## monoclinic AgPdF4 [#14]
ML-HSE06 hybrid DFT results
estimated least direct gap: 1.72 eV

## monoclinic Na5Pb2F13 [#12]
ML-r2SCAN meta-GGA results
estimated least direct gap: 3.65 eV

## tetragonal LiTiCoGe [#139]
ML-r2SCAN meta-GGA results
estimated least direct gap: 1.35 eV

## orthorhombic Mg3GaAs3 [#62]
ML-r2SCAN meta-GGA results
estimated least direct gap: 0.80 eV

## trigonal SrInSnF6 [#156]
ML-r2SCAN+U results
estimated least direct gap: 2.22 eV

## monoclinic Tl2RhF6 [#14]
ML-HSE06 hybrid DFT results
estimated least direct gap: 1.88 eV

## monoclinic CuGd(BF4)F2 [#5]
ML-r2SCAN+U results
estimated least direct gap: 1.51 eV

## monoclinic RbSbCl6 [#15]
ML-HSE06 hybrid DFT results
estimated least direct gap: 3.33 eV

## BaZrTe3 [Pnma]
ML-r2SCAN meta-GGA results
estimated least direct gap: 0.19 eV

## rhombohedral ordered CaSe0.75S0.25 [#160]
ML-r2SCAN meta-GGA results
estimated least direct gap: 3.42 eV

## triclinic Sr3Mg6In2Ga4Sb12 [#2]
ML-HSE06 hybrid DFT results
estimated least direct gap: 0.62 eV

## Ra2Nb2TeO10 [Pbca]
ML-r2SCAN meta-GGA results
estimated least direct gap: 3.74 eV

## cubic Bi5Sc3O12 [#217]
ML-r2SCAN meta-GGA results
estimated least direct gap: 3.23 eV

## LiBi2MnS4 [P3112]
ML-r2SCAN+rVV10 results
estimated least direct gap: 0.42 eV

## SiH2At2 [F-43m]
ML-r2SCAN+rVV10 results
estimated least direct gap: 2.24 eV

## monoclinic Ge2At5N3S2 [#4]
ML-HSE06 hybrid DFT results
estimated least direct gap: 1.99 eV

## orthorhombic HoSeCl [#59]
ML-HSE06 hybrid DFT results
remark: 4f levels left out
estimated least direct gap: 3.31 eV

## orthorhombic GdO2 [#62]
ML-r2SCAN+U+rVV10 results
estimated least direct gap: 3.38 eV

## monoclinic CaNbO4 [#15]
ML-r2SCAN+U results
estimated least direct gap: 3.23 eV

## orthorhombic VF5 [#62]
ML-HSE06 hybrid DFT results
estimated least direct gap: 4.88 eV

## orthorhombic Li5InO4 [#59]
ML-r2SCAN meta-GGA results
estimated least direct gap: 3.55 eV

## monoclinic Cs3SiSe3 [#14]
ML-HSE06 hybrid DFT results
estimated least direct gap: 3.31 eV

## orthorhombic K16Rb3PaGaI24 [#43]
ML-HSE06 hybrid DFT results
estimated least direct gap: 2.59 eV

## hexagonal TlCoCl3 [#194]
ML-r2SCAN+U+rVV10 results
estimated least direct gap: 3.19 eV

## monoclinic K2GeOSe2 [#12]
ML-HSE06 hybrid DFT results
estimated least direct gap: 3.37 eV

## C13H10F2O3S [P-1]
ML-r2SCAN+rVV10 results
estimated least direct gap: 3.57 eV

## triclinic BaMgWO5 [#2]
ML-r2SCAN meta-GGA results
estimated least direct gap: 3.47 eV

## Cs2AlHF4 [P4/mmm]
ML-r2SCAN meta-GGA results
estimated least direct gap: 5.75 eV

## PbSn2SeTe2 [P3m1]
ML-HSE06 hybrid DFT results
estimated least direct gap: 0.48 eV

## hexagonal FrMnF3 [#194]
ML-r2SCAN+U results
estimated least direct gap: 4.15 eV

## triclinic Na3SrB5O10 [#2]
ML-HSE06 hybrid DFT results
estimated least direct gap: 6.36 eV

## tetragonal MgGaBO4 [#82]
ML-HSE06 hybrid DFT results
estimated least direct gap: 6.20 eV